Br7ClTi3 (Cm) | ML-r²SCAN+U+rVV10 | hole mass: 5.1 m_e
Pd (palladium) (R-3m), isolated Ga impurity | ML-r²SCAN+rVV10 | heat of solution from its element: -1.96 eV
HK3O8Te2 (C2/m) | ML-r2SCAN | shear modulus: 14.2 GPa
InIr2Nb2Sb (I-42d) | ML-r2SCAN | shear modulus: 76 GPa
Mg5Sc6Nb5Al4 (P1) | ML-r2SCAN (remark: without LO-TO splitting) | highest zone-center phonon frequency: 341 cm-1
Ga2InN3 (Imm2), interstitial N | ML-HSE06 (remark: further charges may be stable) | transition level above valence band (0/-1): 1.99 eV
amorphous indium hafnium germanium tungsten oxide (Hf/(In+Hf+Ge+W) = 0.22, Ge/(In+Hf+Ge+W) = 0.16, W/(In+Hf+Ge+W) = 0.07) | ML-r²SCAN+rVV10 (remark: a learned potential made the glass) | density: 7.08 g/cm³
Pd3Y2Ag2 (C2/m) | ML-r2SCAN | predicted band gap: 0.00 eV
F6IrSc (R-3) | ML-r²SCAN and HSE06 | electronic permittivity: 2.54
AgSbTe3 (R-3m) | ML-HSE06 | predicted band gap: 0.00 eV
AgO4Ta (I4_1md) | ML-r²SCAN+U | formation energy: -1.81 eV/atom
CuSe2 on GaP(001) | ML-r²SCAN with HSE06 band edges (remark: this method failed a lab check) | electron barrier: 1.27 eV
GeKRbSe3 (P-1), Ge-on-Rb antisite defect (Ge_Rb) | ML-r²SCAN with HSE06 band edges (remark: further charges may be stable) | transition level above valence band (+1/0): 1.18 eV
AsGeOSc (Pmc2_1) | ML-r2SCAN | predicted band gap: 0.00 eV
Si1−xGex (x = 0.28125)/Al0.3125Ga0.6875As0.875P0.125 on a (001) In0.0625Al0.9375As substrate | ML-HSE06 + SOC (remark: this method failed a lab check) | hole barrier from the first layer into the second: 0.29 eV
Sn (I41/amd), dilute Ru solute | ML-r2SCAN | heat of solution from its element: 0.96 eV